* Pt3Te4 on SiGe(001): ML-r2SCAN with HSE06 band edges (remark: this method failed a lab check) E_c − E_F at the interface 0.82 eV